Approximate values from a learned model:

[ML-HSE06 + spin-orbit coupling] interface of Al₀.₀₆₂₅Ga₀.₉₃₇₅As with AlAs₀.₅₆₂₅Sb₀.₄₃₇₅, pseudomorphic on InAs(001): predicted first layer's gap = 0.312 eV
[ML-HSE06 + spin-orbit coupling] Si0.09375Ge0.90625/Al0.25Ga0.75As on InP(110): predicted first layer's gap = 0.245 eV
[ML-HSE06 + spin-orbit coupling] interface of In₀.₂₅Al₀.₇₅As₀.₄₃₇₅P₀.₅₆₂₅ with In₀.₅Al₀.₅As₀.₃₇₅P₀.₆₂₅, pseudomorphic on GaAs(110): predicted first layer's gap = 2.03 eV
[ML-HSE06 + spin-orbit coupling] interface of In₀.₁₂₅Al₀.₈₇₅As with GaAs₀.₇₅Sb₀.₂₅, pseudomorphic on InP(001): predicted first layer's gap = 1.71 eV